Within ML-r²SCAN with HSE06 band edges, a cobalt atom occupying a magnesium lattice site (CoMg) in Mg₂Sn₂As₃P in C2, No. 5 (remark: further charges may be stable) is found to have a donor level (0/+) above E_v of 0.09 eV.
A promethium atom occupying a magnesium lattice site (PmMg) in rock salt-derived Mg₂NbN₃ in C2/m, No. 12 was studied in ML-HSE06 (remark: further charges may be stable; 4f levels left out), where its donor level (0/+) above E_v equals 1.86 eV.
The oxygen vacancy (VO) in KPO₃NH₃ in P6₃, No. 173 was studied in ML-HSE06 (remark: further charges may be stable), where its donor level (0/+) above E_v equals 2.46 eV.
Sb on Ge's site in Ba2MgGe2O7 in P-421m was studied in ML-HSE06 (remark: further charges may be stable), where its donor level (0/+) above E_v equals 3.46 eV.
Within ML-r²SCAN with HSE06 band edges, a selenium atom occupying a phosphorus lattice site (SeP) in BaPt₂P₃ in P2₁/c, No. 14 (remark: further charges may be stable) is found to have a donor level (0/+) above E_v of 0.45 eV.
Within ML-HSE06, a chlorine atom occupying an oxygen lattice site (ClO) in YScO₃ in Ibca, No. 73 (remark: further charges may be stable) is found to have a donor level (0/+) above E_v of 4.76 eV.
Within ML-r²SCAN+rVV10 with HSE06 band edges, a hydrogen interstitial (Hᵢ) in CdAlSbTe in Pmm2, No. 25 (remark: further charges may be stable) is found to have a donor level (0/+) above E_v of 0.62 eV.
Within ML-r²SCAN+rVV10 with HSE06 band edges, the arsenic vacancy (VAs) in ordered In₀.₂₅Ga₀.₇₅As in P4̄3m, No. 215 (remark: further charges may be stable) is found to have a donor level (0/+) above E_v of 0.71 eV.
Within ML-r²SCAN with HSE06 band edges, a lanthanum atom occupying a barium lattice site (LaBa) in mazorite (Ba₃(PO₄)₂) (remark: further charges may be stable) is found to have a donor level (0/+) above E_v of 6.01 eV.
An oxygen interstitial (Oᵢ) in Ba₃(AsO₄)₂ in R3̄m, No. 166 was studied in ML-HSE06 (remark: further charges may be stable), where its donor level (0/+) above E_v equals 1.36 eV.
The hafnium vacancy (VHf) in HfO₂ in Pbca, No. 61 was studied in ML-r²SCAN with HSE06 band edges (remark: further charges may be stable), where its donor level (0/+) above E_v equals 1.04 eV.
As on In's site in In2SbAs in P41212 was studied in ML-DD-RSH-CAM (remark: further charges may be stable), where its donor level (0/+) above E_v equals 0.37 eV.
Within ML-r²SCAN with HSE06 band edges, the boron vacancy (VB) in NaZrBO₄ in I4̄, No. 82 (remark: further charges may be stable) is found to have a donor level (0/+) above E_v of 1.97 eV.
A zirconium atom occupying a dysprosium lattice site (ZrDy) in Dy₂O₃ in Ia3̄, No. 206 was studied in ML-r²SCAN with HSE06 band edges (remark: further charges may be stable; 4f levels left out), where its donor level (0/+) above E_v equals 4.76 eV.
A hydrogen interstitial (Hᵢ) in ScSe₂ in C2/m, No. 12 was studied in ML-r²SCAN with HSE06 band edges (remark: further charges may be stable), where its donor level (0/+) above E_v equals 0.87 eV.
W on Nb's site in KNb3O8 in Cmcm was studied in ML-HSE06 (remark: further charges may be stable), where its donor level (0/+) above E_v equals 3.60 eV.
Within ML-DD-RSH-CAM, Br on Te's site in RhGeTe in Pbca (remark: further charges may be stable) is found to have a donor level (0/+) above E_v of 0.52 eV.
Within ML-DD-RSH-CAM, a gold-on-germanium antisite (AuGe) in CsAuGeSe₃ in C2/m, No. 12 (remark: further charges may be stable) is found to have a donor level (0/+) above E_v of 0.70 eV.
A silicon atom occupying a gallium lattice site (SiGa) in ZnGa₂O₄ in Fd3̄m, No. 227 was studied in ML-HSE06 (remark: further charges may be stable), where its donor level (0/+) above E_v equals 4.41 eV.
Within ML-HSE06, Mg on Cu's site in AgCuCdGeSe4 in I-4 (remark: further charges may be stable) is found to have a donor level (0/+) above E_v of 0.78 eV.
Ga on Be's site in BaBe2N2 in P-3m1 was studied in ML-HSE06 (remark: further charges may be stable), where its donor level (0/+) above E_v equals 1.94 eV.
Within ML-r²SCAN with HSE06 band edges, a tantalum atom occupying a magnesium lattice site (TaMg) in MgSe in Fm3̄m, No. 225 (remark: further charges may be stable) is found to have a donor level (0/+) above E_v of 2.06 eV.
A nitrogen atom occupying an oxygen lattice site (NO) in Ba₃MgZn₂W₂O₁₂ in R3m, No. 160 was studied in ML-DD-RSH-CAM (remark: further charges may be stable), where its donor level (0/+) above E_v equals 2.32 eV.
A lanthanum atom occupying a barium lattice site (LaBa) in BaMg₂Bi₂ in P3̄m1, No. 164 was studied in ML-r²SCAN+rVV10 with HSE06 band edges (remark: further charges may be stable), where its donor level (0/+) above E_v equals 1.12 eV.
Na on V's site in CsNaV2O6 in C2/c was studied in ML-DD-RSH-CAM (remark: further charges may be stable), where its donor level (0/+) above E_v equals 3.23 eV.
S on Si's site in Cu2SiS3 in P42/mnm was studied in ML-r²SCAN with HSE06 band edges (remark: further charges may be stable), where its donor level (0/+) above E_v equals 0.34 eV.
O vacancy in LiErO2 in C2/c was studied in ML-r²SCAN with HSE06 band edges (remark: further charges may be stable; 4f levels left out), where its donor level (0/+) above E_v equals 4.31 eV.
A chlorine atom occupying an oxygen lattice site (ClO) in Ca₆SnO₈ in Fm3̄m, No. 225 was studied in ML-HSE06 (remark: further charges may be stable), where its donor level (0/+) above E_v equals 4.44 eV.
A chlorine atom occupying a sulfur lattice site (ClS) in ordered MoTe₀.₅S₁.₅ in P3m1, No. 156 was studied in ML-HSE06 (remark: further charges may be stable), where its donor level (0/+) above E_v equals 0.66 eV.
Within ML-r²SCAN with HSE06 band edges, Sr on Na's site in Na2Pt(IO3)6 in P3 (remark: further charges may be stable) is found to have a donor level (0/+) above E_v of 2.40 eV.
F on S's site in HgZnS2 in Pmn21 was studied in ML-HSE06 (remark: further charges may be stable), where its donor level (0/+) above E_v equals 1.44 eV.
Within ML-r²SCAN with HSE06 band edges, a beryllium interstitial (Beᵢ) in LiBeP in R3m, No. 160 (remark: further charges may be stable) is found to have a donor level (0/+) above E_v of 1.56 eV.